Approximate values from a learned model for real and hypothetical materials (not calculations):

## triclinic C8H16N2O8S2 (space group P-1, triclinic)
ML-r2SCAN with spin–orbit coupling results
valence spin splitting: 0.00 meV

## rhombohedral LiI2 (space group R3c, rhombohedral)
ML-r2SCAN with spin–orbit coupling results
valence spin splitting: 0.29 meV

## orthorhombic CsRbLi2La4Te8 (space group Amm2, orthorhombic)
ML-r2SCAN with spin–orbit coupling results
valence spin splitting: 0.05 meV

## trigonal BaCaOsO6 (space group P312, trigonal)
ML-r2SCAN with spin–orbit coupling results
valence spin splitting: 2.63 meV

## rhombohedral Zr8H24As6BiN2RbS12 (space group R-3, rhombohedral)
ML-r2SCAN with spin–orbit coupling results
valence spin splitting: 0.00 meV

## BaMgTe3As2Se6 (space group P-1)
ML-r2SCAN with spin–orbit coupling results
valence spin splitting: 0.00 meV

## trigonal SrSn2TePb6Se6S2 (space group P-3m1, trigonal)
ML-r2SCAN with spin–orbit coupling results
valence spin splitting: 0.00 meV

## monoclinic HfGeF6 (space group C2/m, monoclinic)
ML-r2SCAN with spin–orbit coupling results
valence spin splitting: 0.00 meV